ML-r²SCAN predicts that Si4O5(PO4)2 in P1 has a Fröhlich α (holes) of 7.7.
ML-r2SCAN+rVV10 and r2SCAN predicts that Tl3SiTe3 in C2/m has a Fröhlich α (holes) of 1.08.
ML-r2SCAN+rVV10 and r2SCAN predicts that Cs2GeCl4 in Pnma has a Fröhlich α (holes) of 10.1.
ML-r2SCAN+rVV10 and r2SCAN predicts that Mg5P2Te2 in R-3m has a Fröhlich α (holes) of 1.19.
ML-r²SCAN predicts that Ag2MgGeS4 in Pmn21 has a Fröhlich α (holes) of 1.08.
ML-r2SCAN+rVV10 and r2SCAN gives Be2SnSiSb4 in I-4 a Fröhlich α (holes) of 0.047.
ML-r²SCAN gives MgY2Te4 in P4122 a Fröhlich α (holes) of 1.27.
ML-r²SCAN predicts that CaGa2Se4 in Fddd has a Fröhlich α (holes) of 1.48.
ML-r²SCAN gives KPr2NbO6 in C2/m a Fröhlich α (holes) of 5.2.
ML-r²SCAN predicts that ScHf3F15 in R-3c has a Fröhlich α (holes) of 14.0.
ML-r²SCAN predicts that CsAgHfS3 in Cmcm has a Fröhlich α (holes) of 2.59.
ML-r²SCAN predicts that MgNi4O5 in I-4 has a Fröhlich α (holes) of 2.09.